{"compound": "a-Ge37Te40Se23", "method": "ML-r2SCAN", "remark": "a learned potential made the glass", "static relative permittivity": 19.4}
{"compound": "BaRhAl", "space_group": "P4/nmm", "method": "ML-r2SCAN+rVV10", "formation energy from the elements [eV/atom]": -0.64}
{"compound": "CaCo3Si4O12 (110)", "space_group": "P42/m", "method": "ML-r2SCAN", "surface energy per unit area [J m-2]": 0.94}
{"compound": "MgMoN2(0001)/Sb2Te2Se(0001) heterointerface", "method": "ML-r2SCAN+rVV10 with HSE06 band edges", "valence band offset ΔEv (positive if lower in Sb2Te2Se) [eV]": 0.76}